Machine-learning estimates

With an ML model of the study of adsorption in HSE06+D4 (starting from r2SCAN's structures), we obtain for a (001)-oriented surface of BaY2Mg7Ni2 intermetallic [P4/nmm, no. 129] an energy change on hydrogen adsorption using the HSE06 hybrid functional with Grimme's D4 dispersion of -0.5 eV. With ML-RPBE, we obtain for a (111)-oriented surface of Zn2HfPt5 intermetallic [Pbam, no. 55] a RPBE-calculated hydrogen adsorption energy ΔE_H* of -0.4 eV. Calculations on the (101) surface of PuCoGa [Pnma] with an ML model of the study of adsorption in HSE06+D4 (starting from r2SCAN's structures) yield an energy change on hydrogen adsorption using the HSE06 hybrid functional with Grimme's D4 dispersion of -0.9 eV. With ML-RPBE, we obtain for a (10-1)-oriented surface of AgCuV2O6 (silver copper vanadium oxide) [C2/c, no. 15] a RPBE-calculated oxygen adsorption energy ΔE_O* of 2.3 eV. Calculations on a (101)-oriented surface of Ni11OsSi4 (nickel osmium silicide) [P1, no. 1] with ML-RPBE yield a RPBE-calculated hydrogen adsorption energy ΔE_H* of -0.6 eV. Calculations on the (100) surface of AgTe2 [Pa-3] with ML-r²SCAN yield a r²SCAN adsorption energy of H of 0.3 eV. Calculations on a (110)-oriented surface of Ti3Pd8Ru4Pt3 intermetallic [C2/m, no. 12] with an ML model of the study of adsorption in HSE06 (starting from r2SCAN's structures) yield a hybrid-DFT (HSE06) adsorption energy for *S of -2.4 eV. Calculations on a (010)-oriented surface of V8Cr2Pt intermetallic [C2/m, no. 12] with ML-RPBE yield a RPBE-calculated hydrogen adsorption energy ΔE_H* of -0.9 eV. With ML-r²SCAN, we obtain for the (111) surface of NdCu4Au [F-43m] a r²SCAN adsorption energy of H of -0.6 eV. With ML-RPBE, we obtain for a (211)-oriented surface of MgRuO3 (magnesium ruthenium oxide) [I4/mmm, no. 139] an adsorption energy of OH calculated with the RPBE functional of -0.2 eV. With ML-r²SCAN, we obtain for a (130)-oriented surface of BiHg2O2(AsO4) [Cmcm, no. 63] a r²SCAN adsorption energy of S of 0.8 eV. Calculations on a (10-1)-oriented surface of Sr5N3 (strontium nitride) [C2/m, no. 12] with an ML model of the study of adsorption in HSE06 (starting from r2SCAN's structures) yield an energy of adsorption of CO from the Heyd–Scuseria–Ernzerhof (HSE06) functional of -1.9 eV. With ML-RPBE, we obtain for a (111)-oriented surface of SrPt2Zn3 intermetallic [Amm2, no. 38] an adsorption energy of OOH calculated with the RPBE functional of 2.5 eV. Calculations on a (110)-oriented surface of V3Si (vanadium silicide) [P4_2/n, no. 86] with ML-r²SCAN yield a r²SCAN adsorption energy of H of -1.1 eV. With an ML model of the study of adsorption in HSE06 (starting from r2SCAN's structures), we obtain for a (103)-oriented surface of ZrIrTa intermetallic [Pnma, no. 62] a hybrid-DFT (HSE06) adsorption energy for *H of -1.1 eV. Calculations on a (001)-oriented Pt10P3Te17 surface [P1, no. 1] with ML-RPBE yield a RPBE-calculated nitrogen adsorption energy ΔE_N* of 1.2 eV. With ML-r²SCAN, we obtain for the (401) surface of MoAs2 [C2/m] a r²SCAN adsorption energy of F of -0.3 eV. With an ML model of the study of adsorption in HSE06 (starting from r2SCAN's structures), we obtain for a (211)-oriented surface of Na2Ba6Pd intermetallic [Fm-3m, no. 225] a hybrid-DFT (HSE06) adsorption energy for *S of -3.1 eV. With an ML model of the study of adsorption in HSE06+D4 (starting from r2SCAN+rVV10's structures), we obtain for a (100)-oriented surface of SrMn5Cu2 intermetallic [I4/mmm, no. 139] an energy change on oxygen adsorption using the HSE06 hybrid functional with Grimme's D4 dispersion of -2.0 eV. Calculations on a (01-12)-oriented surface of TiSnS2 (titanium tin sulfide) [R-3m, no. 166] with ML-r²SCAN yield a ΔE_OH* (r2SCAN) of -0.6 eV. Calculations on a (110)-oriented surface of ScPd intermetallic [Pm-3m, no. 221] with ML-RPBE yield a RPBE-calculated nitrogen adsorption energy ΔE_N* of -1.0 eV. With ML-RPBE, we obtain for a (110)-oriented Hf3ON3 surface [I-43m, no. 217] a RPBE-calculated carbon adsorption energy ΔE_C* of 2.8 eV. Calculations on a (001)-oriented surface of TaIr12In3B2 (tantalum iridium indium boride) [P-4m2, no. 115] with ML-RPBE yield a RPBE-calculated carbon adsorption energy ΔE_C* of 1.8 eV. With ML-RPBE, we obtain for a (30-31)-oriented Th2Ni17-type Y2Ni17 surface an adsorption energy of NH2 calculated with the RPBE functional of -0.6 eV.